# Approximate values from a learned model for real and hypothetical materials

We ran ML-r2SCAN+rVV10 on tetragonal FePt (001) on an α-GaF3 (01-12) substrate (remark: this method failed a lab check) and found that its separation work is 1.34 J/m^2.
We ran ML-r2SCAN on CoPd5Zn4 [P4/mmm] and found that its B0 is 164 GPa.
We ran ML-DD-RSH-CAM on N on O's site in Ra2SrTeO6 [Fm-3m] (remark: further charges may be stable) and found that its acceptor ionization energy (0/-1) is 3.71 eV.
We ran ML-r2SCAN with HSE06 band edges on an O interstitial (O_i) in K7O2Cl3 [I4/mmm] (in the growth that favours it most) (remark: further charges may be stable) and found that its defect formation energy at mid-gap is 0.59 eV.